Surrogate-model predictions

Pb3O4 (100) (Pbam)/NaTlO2 (10-14) (R-3m) / surrogate r2SCAN+rVV10 / work of separation: 0.7 J/m^2
NbIr (110) (P4/mmm)/NbB (111) (Cmcm) / surrogate r2SCAN+rVV10 / work of separation: 5.5 J/m^2
PtTe (0001) (R-3m)/BaTiSi3O9 (0001) (P-6c2) / surrogate r2SCAN+rVV10 (remark: this method failed a lab check: work of separation) / work of separation: 0.4 J/m^2
Zr5Al3C (10-10) (P63/mcm)/YbSi2 (10-11) (P6/mmm) / surrogate r2SCAN+rVV10 / work of separation: 2.1 J/m^2
CoAl(110) on Ti2N(110) (anti-rutile structure) / surrogate r2SCAN+rVV10 (remark: this method has passed no lab check, and failed one on pairs that react) / work of separation: 3.2 J/m^2
Mo (110) (Im-3m)/CsS (010) (Immm) / surrogate r2SCAN+rVV10 (remark: this method failed a lab check: work of separation) / work of separation: 1.4 J/m^2
CuBSe2 (101) (I-42d)/InPO4 (011) (Cmcm) / surrogate r2SCAN+rVV10 / work of separation: 0.8 J/m^2
TaN-terminated TaN (0001) (ε-TaN type) with a Cu (001) overlayer / surrogate r2SCAN+rVV10 (remark: this method has passed no lab check, and failed one on pairs that react) / work of separation: 2.3 J/m^2